Estimates, from a fitted model

Columns: ML-estimated lattice thermal conductivity [W/(m K)]; ML-estimated atomic volume Ω [Å³ per atom]; ML-estimated melting point [K]
GeSSe = 2.84 26.3 910
KSe = 0.75 35.3 880
InGePd = 1.95 18.31 890
LaCuAs<sub>2</sub> = 3.85 20.7 1500
BiCoOS (space group P4/nmm) = 3.72 16.70 1200
Sr<sub>3</sub>Y<sub>2</sub>S<sub>6</sub> = 2.57 25.7 1900
Ce<sub>2</sub>Lu<sub>2</sub>Te<sub>4</sub>S<sub>3</sub> = 1.90 27.5 1700
EuAs3Cl5 = 0.94 27.1 580
Ga2HgS2Se2 (space group R-3m) = 1.86 23.7 1200
In<sub>4</sub>Pd<sub>5</sub>Rh<sub>2</sub> = 2.34 16.22 1400
HfSeS = 5.4 23.6 1700
CuIn<sub>0.9</sub>Al<sub>0.1</sub>Te<sub>2</sub> = 3.83 29.3 1100
PAuSe<sub>2</sub> = 0.93 23.3 710
In4Sb2Sn = 0.97 28.2 540
Cu<sub>3</sub>AuSe<sub>2</sub> = 0.70 17.57 1100
LaCd<sub>2</sub>Bi<sub>2</sub> = 1.77 30.2 990